Task: estimate the ML-r²SCAN+rVV10 with HSE06 band edges result for single-layer Bi2Te3 in contact with Pd (111) (remark: this method failed a lab check).
Answer: electron barrier -0.41 eV